Rough figures, taken from calculations and perturbed at random

monoclinic HfO$_2$, ($\mathrm{W_{Hf}}$ + $\mathrm{O_{i}}$) complex
functional: approximate HSE06 hybrid DFT
acceptor level (0/−1) above E$_v$: 2.97 eV